According to ML-r2SCAN, the (110) face of Fe2GaMg (Fm-3m) has a surface energy of 1.11 J/m².
According to ML-r2SCAN, the (1-12) surface of Hf6RuSe (P-1) has a surface energy of 1.59 J/m².
At the ML-r²SCAN+rVV10 level, the (100) face of CsIn2SbSn (Pnma) shows a surface energy of 0.46 J/m².
According to ML-r2SCAN, the (110) surface of SnGe (F-43m) has a surface energy of 0.85 J/m².
According to ML-r2SCAN, the (0001) face of Ni8SnTa9Zn3 (P31m) has a surface energy of 2.02 J/m².
According to ML-r²SCAN+rVV10, the (01-12) face of Pd37Se6 (P-3m1) has a surface energy of 1.50 J/m².
According to ML-r2SCAN, the (0001) surface of PbCO3 (R-3) has a surface energy of 0.13 J/m².
At the ML-r2SCAN level, the (130) face of O3Sn (Cmcm) shows a surface energy of 0.52 J/m².
According to ML-r2SCAN, the (310) face of Hf3N4 (I-43d) has a surface energy of 2.19 J/m².
At the ML-r2SCAN level, the (010) face of C2Hf8N8Sr (P2/c) shows a surface energy of 1.22 J/m².
At the ML-r²SCAN+rVV10 level, the (001) face of As3S2Sr6Te (C2/m) shows a surface energy of 0.67 J/m².
According to ML-r2SCAN, the (111) face of GaTi (Cmcm) has a surface energy of 1.65 J/m².
At the ML-r2SCAN level, the (103) face of CaMg4Pd15 (P4/mmm) shows a surface energy of 1.40 J/m².
According to ML-r²SCAN+rVV10, the (11-20) face of CuPt5Rh3 (P6_3/mcm) has a surface energy of 2.38 J/m².
At the ML-r2SCAN level, the (112) face of NbRu2Sn (I4/mmm) shows a surface energy of 1.57 J/m².
At the ML-r2SCAN level, the (131) face of CaO6V2 (C2/c) shows a surface energy of 0.44 J/m².